Rough figures, taken from calculations and perturbed at random

[approximate HSE] cubic yttrium sesquioxide, defect pair of a N atom occupying an O lattice site and interstitial H: (4+/3+) level relative to the valence band maximum = 1.56 eV
[approximate HSE] sapphire (aluminum(III) oxide), defect pair of interstitial H and interstitial H: (2+/0) level relative to the valence band maximum = 4.46 eV
[approximate HSE] 2H-aluminium nitride, defect pair of a Si atom occupying an Al lattice site and a Zr atom occupying an Al lattice site (remark: the host may rearrange around Si_Al–Zr_Al(-2)): E_b (Si_Al′ + Zr_Al′ → (Si_Al-Zr_Al)′′, > 0 is attractive) = 1.81 eV
[approximate HSE] monoclinic hafnium(IV) oxide, defect pair of a C atom occupying an O lattice site and a Sr atom occupying a Hf lattice site: E_b (C_O′ + Sr_Hf′′ → (C_O-Sr_Hf)′′′, > 0 is attractive) = -0.16 eV